Predictions of a model fitted to DFT for materials that may not exist (not simulated directly)

ML-r²SCAN predicts that a neutral Cu-site vacancy (V_{Cu}) in orthorhombic Y2GaCu [Amm2] (Cu-rich) has a defect formation enthalpy ΔH_f of 0.81 eV. ML-r²SCAN predicts that a neutral Si-site vacancy (V_{Si}) in monoclinic Ba2Ca2MgSi2N6 [C2/c] (Si-rich) has a defect formation enthalpy ΔH_f of 7.37 eV. ML-r²SCAN gives a neutral Zn-site vacancy (V_{Zn}) in tetragonal Hg2BaZnS4 [I-42m] (Zn-rich) a defect formation enthalpy ΔH_f of 3.42 eV. ML-r²SCAN gives a neutral Hf-site vacancy (V_{Hf}) in monoclinic Hf2Se3 [C2/m] (Hf-rich) a defect formation enthalpy ΔH_f of 0.56 eV.